Estimated by a model fitted to DFT

estimated DFT-HSE06 run on monoclinic hafnium dioxide, tellurium-calcium pair (Te_O–Ca_Hf) finished: binding energy for EF at midgap (energy cost of separating the pair) = 0.59 eV
ML-predicted DFT-HSE06 run on monoclinic gallia, vacancy-tantalum pair (V_Ga–Ta_Ga) finished: binding energy for Ta_Ga (q = +2) + V_Ga (q = -3) ⇌ (Ta_Ga-V_Ga) (q = -1) (energy cost of separating the pair) = 2.75 eV